Surrogate-model predictions

| compound | functional | work of separation W_sep [J m-2] |
|---|---|---|
| P-3m1 Ta2C(01-11) on Fm-3m Al(111) | ML-r²SCAN+rVV10 | 3.04 |
| SrS(100) on a Hf2N2S(0001) substrate | ML-r²SCAN+rVV10 | 0.68 |
| HfB12(111) on a TaB2(0001) substrate | ML-r²SCAN+rVV10 | 7.35 |
| P63/mmc Ta2AlC(0001) on P6/mmm SrAg5(0001) | ML-r²SCAN+rVV10 | 3.19 |